A fitted model's guesses for possibly hypothetical materials.

Neutral Va(O) in Ra2SiO4 (Pnma, #62) was studied in ML-r²SCAN, where its change in net magnetic moment per vacancy equals -0.001 μ_B.
Rb4CdBr6 (R-3c, #167) (at 300 kelvin) was studied in ML-r2SCAN+rVV10, where its median free path ℓ of the phonons that carry heat equals 9.4 nm.
Within ML-r2SCAN with HSE06's shift, a-Bi0.72Y0.16Al0.12Ox (remark: a learned potential made the glass; this method failed a lab check) is found to have an optical constant n at 633 nm of 2.272.
Within ML-r²SCAN, MgBeSiC2 (P3m1, #156) is found to have a ZPVE of 96 meV per atom.